crystal, symmetry, theory, Debye temp. [K]
Na3Fe3Te2O12, Ia-3d, ML-r2SCAN+rVV10, 468
Ag2SnTe2Se, Cmc2_1, ML-r2SCAN+rVV10, 147
TlTa2S6, C2/m, ML-r2SCAN+rVV10, 189
Ba2CoRhGa, Imm2, ML-r2SCAN meta-GGA, 169
ReMnB4, Pmmn, ML-r2SCAN meta-GGA, 816
RhPdZnGa, F-43m, ML-r2SCAN meta-GGA, 254
Y2GaTaO7, Imma, ML-r2SCAN meta-GGA, 571
Ta2MnTlCr3O14, P2_1, ML-r2SCAN+U, 493